Surrogate-model predictions

Migration of the Mn interstitial in tetragonal ZrO2 (space group No. 137) (2+ charge state) was studied in surrogate r²SCAN, where its migration barrier equals 2.17 eV.
Cu-vacancy-assisted migration of Cu-site La in Cu was studied in ML-r²SCAN, where its migration barrier equals 1.22 eV.
Within surrogate r²SCAN, C-vacancy-assisted migration of C-site K in 4H-SiC (space group No. 186) (3- charge state) is found to have a migration barrier of 4.15 eV.
Within surrogate HSE06, migration of the N interstitial in monoclinic HfO2 (space group No. 14) (1- charge state) is found to have a migration barrier of 1.98 eV.
Migration of the Mn interstitial in ordered crystalline ZnGaInO4 (space group No. 10) (neutral charge state) was studied in surrogate r²SCAN, where its migration barrier equals 0.45 eV.
Within ML-HSE06, migration of the Cu interstitial in bixbyite Y2O3 (space group No. 206) (2+ charge state) is found to have a migration barrier of 0.94 eV.
Migration of the S interstitial in orthorhombic YF3 (space group No. 62) (2+ charge state) was studied in ML-estimated r²SCAN, where its migration barrier equals 1.26 eV.
Within surrogate r²SCAN, migration of the Be interstitial in diamond-cubic C (space group No. 227) (neutral charge state) is found to have a migration barrier of 1.89 eV.